Compound; Symmetry; Case; Theory; Formation energy of a close antisite pair [eV]
RbSc2F7; Cmmm, orthorhombic; pair of Rb_Sc and Sc_Rb antisite defects, charge: 0; ML-r2SCAN meta-GGA; 3.7
ScNiGe3; Cmmm, orthorhombic; pair of Ge_Ni and Ni_Ge antisite defects, charge: 0; ML-r2SCAN meta-GGA; 1.7